According to ML-r²SCAN with HSE06 band edges, Sb on Te's site in Be5Te3Se2 [I-4m2] (in the growth that favours it most) (remark: further charges may be stable) has a formation energy ΔE_f with the Fermi level at the center of the bandgap of 0.58 eV.
According to ML-r²SCAN+rVV10 with HSE06 band edges, a Cl_Se center in Na2LiAgSe2 [I-42m, no. 121] (at the chemical potential limit most favorable to the defect) (remark: further charges may be stable) has a formation energy ΔE_f with the Fermi level at the center of the bandgap of 1.07 eV.
At the ML-r²SCAN with HSE06 band edges level, a V_Sc center in Sc16Se3S21 [P-1, no. 2] (at the chemical potential limit most favorable to the defect) (remark: further charges may be stable) shows a formation energy ΔE_f with the Fermi level at the center of the bandgap of 1.73 eV.
At the ML model of the study of a defect (r²SCAN, against HSE06's band edges, with one trapped carrier's self-interaction removed) level, Te on Se's site in Zn2SiSe4 [I-42m] (remark: further charges may be stable) shows a defect formation energy at mid-gap under the most favorable growth conditions of 0.24 eV.
According to an ML model of the study of a defect (r²SCAN, against HSE06's band edges, with one trapped carrier's self-interaction removed), Ta on Ge's site in Mg2GeO4 [Pnma] (remark: further charges may be stable) has a defect formation energy at mid-gap under the most favorable growth conditions of 0.48 eV.
According to ML-r²SCAN+rVV10 with HSE06 band edges, an I_Te center in ZnTe [P6422, no. 181] (at the chemical potential limit most favorable to the defect) (remark: further charges may be stable) has a formation energy ΔE_f with the Fermi level at the center of the bandgap of 0.64 eV.
At the ML-r²SCAN with HSE06 band edges level, a Cl_O center in ZnIn2O4 [Fd-3m, no. 227] (at the chemical potential limit most favorable to the defect) (remark: further charges may be stable) shows a formation energy ΔE_f with the Fermi level at the center of the bandgap of -0.45 eV.
According to ML-r²SCAN with HSE06 band edges, a Rh_Sn center in BeZnSn2As4 [I-4, no. 82] (at the chemical potential limit most favorable to the defect) (remark: further charges may be stable) has a formation energy ΔE_f with the Fermi level at the center of the bandgap of 2.21 eV.
According to ML-r²SCAN with HSE06 band edges, a Ta_V center in ScVO4 [I41/amd, no. 141] (at the chemical potential limit most favorable to the defect) (remark: further charges may be stable) has a formation energy ΔE_f with the Fermi level at the center of the bandgap of 1.29 eV.
According to ML-r²SCAN+rVV10 with HSE06 band edges, an Ag_Mg center in AgMgInS3 [Cm, no. 8] (at the chemical potential limit most favorable to the defect) (remark: further charges may be stable) has a formation energy ΔE_f with the Fermi level at the center of the bandgap of 0.14 eV.
At the ML-r²SCAN with HSE06 band edges level, a Tm_O center in Tm2TiO5 [Pnma, no. 62] (at the chemical potential limit most favorable to the defect) (remark: further charges may be stable) shows a formation energy ΔE_f with the Fermi level at the center of the bandgap of 1.32 eV.
According to an ML model of the study of a defect (r²SCAN, against HSE06's band edges, with one trapped carrier's self-interaction removed), Nb on Mo's site in Bi2Mo3O12 [P21/c] (remark: further charges may be stable) has a defect formation energy at mid-gap under the most favorable growth conditions of 1.45 eV.
At the ML-r²SCAN with HSE06 band edges level, a Cd_Pb center in Pb3ZrTi2O9 [Pmm2, no. 25] (at the chemical potential limit most favorable to the defect) (remark: further charges may be stable) shows a formation energy ΔE_f with the Fermi level at the center of the bandgap of 0.57 eV.
According to ML-r²SCAN+rVV10 with HSE06 band edges, an Al_Cd center in MgZn3Cd4Se8 [Pna21, no. 33] (at the chemical potential limit most favorable to the defect) (remark: further charges may be stable) has a formation energy ΔE_f with the Fermi level at the center of the bandgap of -0.41 eV.
At the ML model of the study of a defect (r²SCAN, against HSE06's band edges) level, a Ni_i center in Sr2SnO4 [P42/ncm, no. 138] (remark: further charges may be stable) shows a defect formation energy at mid-gap under the most favorable growth conditions of 1.97 eV.